Within ML-r2SCAN, magnesium stannide (P2/m) is found to have a mean linear CTE at 300 K of 18.8 ppm/°C.